## amorphous Al45Ta41Cr14 oxynitride with 17% N
an ML model of a learned potential results
mass density ρm: 5.4 g/cm3

## non-crystalline Te40Ge26S20Si14
an ML model of a learned potential results
mass density ρm: 4.1 g/cm3

## non-crystalline Te71Se16Ga11Si2
an ML model of a learned potential results
mass density ρm: 5.4 g/cm3

## amorphous Ga17Te83
an ML model of a learned potential results
mass density ρm: 5.5 g/cm3

## non-crystalline Se38Sb20Si20S15Ga7
an ML model of a learned potential results
mass density ρm: 3.8 g/cm3

## non-crystalline Se67Ga19Ge8Sb6
an ML model of a learned potential results
mass density ρm: 4.5 g/cm3

## non-crystalline MgO-doped SiO2 (13 mol% MgO)
an ML model of a learned potential results
mass density ρm: 2.2 g/cm3

## amorphous Ge38Sb16S46
an ML model of a learned potential results
mass density ρm: 3.9 g/cm3